Neural-network predictions for real and hypothetical materials (not calculations):

With ML-r2SCAN+rVV10 with HSE06 band edges, we obtain for orthorhombic BaPdS2(110) covered by AlB2-type yttrium disilicide (10-11) (remark: this method failed a lab check) a φ_Bn of 0.07 eV.
Calculations on amorphous S-Si-Te-As (17 at.% Si, 15 at.% Te and 12 at.% As, balance S) with ML-HSE (remark: a learned potential made the glass) yield a predicted E_g excluding tail states of 2.45 eV.